compound, functional, unrelaxed work of separation W_sep [J m-2]
RhTe2–monolayer MoSi2N4 interface, ML-r²SCAN+rVV10, 0.29
monolayer HfS2 on Td-WTe2, ML-r²SCAN+rVV10, 0.25
Cu(111)–monolayer GaS interface, ML-r²SCAN+rVV10, 0.61
Cu(111)–monolayer SnO interface, ML-r²SCAN+rVV10, 1.25